# A fitted model's guesses for materials that may not exist (not calculations)

ML-r2SCAN run on NbZnBTe3As2P2 (P3m1) finished: ε∞ = 14.3
ML-HSE06, on the structure from r2SCAN run on ZnSiO3 (R3c) finished: ε∞ = 3.56
ML-r2SCAN run on LiAl8Cu7Hg16Se32 (I-4) finished: ε∞ = 10.0
ML-HSE06 run on V2Ag2HgN2O10 (P-1) finished: ε∞ = 3.78
ML-r2SCAN run on Pr2PdHfO7 (Imma) finished: r2SCAN electronic dielectric constant = 5.98
ML-r2SCAN run on SrLaCrTcO6 (P1) finished: r2SCAN electronic dielectric constant = 6.32
ML-r2SCAN+U and HSE06 run on calcium cobalt fluoride (CaCo2F6) (P-31m) finished: ε∞ = 2.18
ML-r2SCAN and r2SCAN+rVV10 run on CuCdSi3As5 (Pca2_1) finished: ε∞ = 12.9
ML-r2SCAN run on Fr6Li3Si2H13 (P-1) finished: r2SCAN electronic dielectric constant = 3.37
ML-r2SCAN run on Na6Ti4Mn2SnS14 (Cm) finished: r2SCAN electronic dielectric constant = 8.5
ML-r2SCAN run on calcium scandate (CaSc2O4) (Fd-3m) finished: ε∞ = 3.78
ML-r2SCAN run on copper tantalum selenide (Cu3TaSe4) (P-43m) finished: ε∞ = 6.52